Properties predicted by machine learning (not first-principles results).

crystal & space group & system & functional & remark & result \\
\hline
Ho$_2$PoS$_2$ & #71 & at a temperature of 300 K & ML-r2SCAN+rVV10 & - & isotopically pure lattice thermal conductivity 4.1 W/(m·K) \\
Ga$_3$AlP$_4$ & #121 & selenium at the phosphorus position & ML-r2SCAN with HSE06 band edges & further charges may be stable & trap level E$_t$ − E$_v$ (0/+1) 2.25 eV \\
melt-quenched amorphous Ge–As–Te (33 at.% Ge, 40 at.% As and 27 at.% Te) & - & - & ML-DFT (r2SCAN) & a learned potential made the glass & dielectric constant κ (static) 22.4 \\
MgSb$_4$O$_8$ & #2 & - & ML-r2SCANh & - & static k value 18.9 \\
I-42d AgAlSe2(101) on Fd-3m MgSc2S4(110) & - & - & ML-r2SCAN+rVV10 with HSE06 band edges & - & valence band discontinuity ΔE$_v$ (positive if higher in AgAlSe$_2$) 1.00 eV \\
TiPb$_2$ & #70 & (011) surface & ML-DFT (r2SCAN) & - & surface formation energy 0.65 J/m^2 \\
Al(111)/monolayer GaS contact & - & - & ML-r2SCAN+rVV10 with HSE06 band edges & this method failed a lab check & Φ$_{Bn}$ 0.62 eV \\
Bi solute in Ti at 700 K & - & - & ML-DFT (r2SCAN) & - & segregation free energy at grain boundaries (ΔF$_{seg}$) -0.38 eV \\
Al8Zn7Ga8CoPd16 & C2/m & - & ML-DFT (r2SCAN) & - & shear modulus μ 48.2 GPa \\
lanthanum hafnate (La$_2$Hf$_2$O$_7$) & #36 & - & ML-r2SCANh & - & ΔH$_f$ -3.83 eV per atom \\
CaPt$_2$ & #62 & (100) surface & ML-RPBE & - & E$_{ad}$ of H using RPBE -0.56 eV \\
C$_{28}$H$_{26}$N$_4$O$_4$ & #2 & - & ML-HSE06 with spin-orbit coupling where it matters, over all directions & - & m$_e$* 5.5 m_e \\